# Machine-learning estimates (not calculations)

HgGa2Si2Se2 in R-3m, Si on the Hg site (SiHg) / ML-DD-RSH-CAM (remark: further charges may be stable) / ε(0/-1) − Ev 1.53 eV
InAsS4 in I2_12_12_1, S on the In site (SIn) / ML-HSE06 (remark: further charges may be stable) / ε(0/-1) − Ev 1.16 eV
ordered BeSn0.875Si0.125As2 in I-4, As self-interstitial (As_{i}) / ML-r2SCAN with HSE06 band edges (remark: further charges may be stable) / ε(0/-1) − Ev 0.76 eV
ordered AgAlTe0.5S1.5 in C2, missing Te atom (VTe) / ML-r2SCAN with HSE06 band edges (remark: further charges may be stable) / ε(0/-1) − Ev 1.91 eV
Mg2GeS4 in Cmcm, Ge on the Mg site (GeMg) / ML-r2SCAN with HSE06 band edges (remark: further charges may be stable) / ε(0/-1) − Ev 2.77 eV
Cr2O3 (chromium sesquioxide) in R-3, missing O atom (VO) / ML-HSE06 (remark: further charges may be stable) / ε(0/-1) − Ev 3.67 eV
InAl3As4 in P-43m, Nb on In's site / ML-HSE06 (remark: further charges may be stable) / ε(0/-1) − Ev 1.88 eV
Zn2TaN3 in Cmc2_1, N self-interstitial (N_{i}) / ML-r2SCAN with HSE06 band edges (remark: further charges may be stable) / ε(0/-1) − Ev 2.29 eV